Surrogate-model predictions

SiC (F-43m, no. 216), migration of the In_Si–Vac_Si pair, 3C, q = +1 by estimated r2SCAN -> migration barrier 6.79 eV
HfSiO4 (I41/amd, no. 141), Mn_i diffusion, zircon-type, q = +3 by surrogate r2SCAN -> migration barrier 0.65 eV
NiSi (Pnma, no. 62), migration of the Mn_Si–Vac_Si pair, orthorhombic by ML-estimated r2SCAN -> migration barrier 1.74 eV
TiO2 (P42/mnm, no. 136), migration of the Se_O–Vac_O pair, rutile, q = +2 by ML-r2SCAN -> migration barrier 1.82 eV
NiSi2 (Fm-3m, no. 225), migration of the Hf_Si–Vac_Si pair, fluorite-type by estimated r2SCAN -> migration barrier 1.96 eV
GeO2 (P42/mnm, no. 136), Br_i diffusion, rutile, q = -1 by surrogate r2SCAN -> migration barrier 0.37 eV
CoSi2 (Fm-3m, no. 225), migration of the S_Co–Vac_Co pair, fluorite-type by estimated r2SCAN -> migration barrier 2.88 eV
Si, migration of the N_Si–Vac_Si pair, q = -2 by surrogate r2SCAN -> migration barrier 2.5 eV
ordered In0.5Ga0.5As (P-4m2, no. 115), Fe_i diffusion, ordered zinc-blende, q = +3 by ML-predicted HSE06 -> migration barrier 0.84 eV
HfO2 (P21/c), Si migration by the interstitial mechanism, monoclinic, charge +2 by ML-predicted r2SCAN -> migration barrier 2.58 eV
La2O3 (P-3m1, no. 164), Si_i diffusion, hexagonal, q = -2 by ML-predicted r2SCAN -> migration barrier 1.25 eV
Si2N2O (Cmc21, no. 36), Nb_i diffusion, orthorhombic, q = +2 by surrogate r2SCAN -> migration barrier 0.97 eV